# Learned estimates of DFT results for materials that may not exist (not simulated directly)

## PaNb3 in Fm-3m
ML-DFT (r2SCAN) results
electronic density of states at the Fermi level N(E_F): 1.36 per eV per atom

## tetragonal In₇Fe₅Ni₃₄Ge₂₂ in I4mm, no. 107
ML-DFT (r2SCAN) results
electronic density of states at the Fermi level N(E_F): 0.438 per eV per atom

## Rh5Zn4 in I4/mmm
ML-DFT (r2SCAN) results
electronic density of states at the Fermi level N(E_F): 0.70 per eV per atom

## hexagonal Y₅Si₃Se in P6₃/mcm, no. 193
ML-DFT (r2SCAN) results
electronic density of states at the Fermi level N(E_F): 0.477 per eV per atom

## tetragonal Ba₄Mn₁₄Ir₂₁Pd in P4/mbm, no. 127
ML-r²SCAN+rVV10 results
electronic density of states at the Fermi level N(E_F): 0.572 per eV per atom

## Sc6Tc2Ni12Bi3Os in P-3m1
ML-DFT (r2SCAN) results
electronic density of states at the Fermi level N(E_F): 0.61 per eV per atom

## trigonal TlW₆O₁₇ in P3̄m1, no. 164
ML-r²SCAN+U results
electronic density of states at the Fermi level N(E_F): 0.119 per eV per atom

## monoclinic Hf₄TiC₄N in C2/m, no. 12
ML-DFT (r2SCAN) results
electronic density of states at the Fermi level N(E_F): 0.175 per eV per atom